Machine-learning estimates, not calculations

surrogate r2SCAN+rVV10 run on hexagonal Ru (0001)/cubic LaMg (111) junction finished: work of separation = 3.14 J m-2
surrogate r2SCAN+rVV10 run on cubic VRh3 (110)/orthorhombic LaFeO3 (100) junction (remark: this method failed a lab check: work of separation) finished: work of separation = 2.78 J m-2
surrogate r2SCAN+rVV10 run on R-3m B13C2(0001) on P-3m1 Ba3MgNb2O9(0001) (remark: this method failed a lab check: work of separation) finished: work of separation = 3.4 J m-2
surrogate r2SCAN+rVV10 run on hexagonal Ti2GaN (10-11)/cubic Al (100) junction finished: work of separation = 2.46 J m-2